Estimates for ideal, clean interfaces

Pnma YCrO3(100) on R-3c LaAlO3(10-14) / ML-estimated r2SCAN+rVV10 / ideal work of separation (W_sep) 3.44 J m-2
P-6m2 NbN(10-10) on Pmc21 ScAlN2(110) [wurtzite (10-10)] / ML-estimated r2SCAN+rVV10 (remark: this method failed a lab check: work of separation) / ideal work of separation (W_sep) 1.55 J m-2